amorphous Si51La23Mg13Al13 oxide
functional: an ML model of a learned potential
density: 3.51 g/cm³

amorphous As21S22Ge7Te20Se30
functional: an ML model of a learned potential
density: 4.12 g/cm³

SrPtTeO6 (space group P312, #149), (11-22) surface, from the bulk band edges
functional: ML-DFT-r2SCAN
ionization energy: 6.59 eV

In2GaP3 (space group Imm2)
functional: ML-r²SCANh
remark: without LO-TO splitting
highest zone-center phonon frequency: 358 cm-1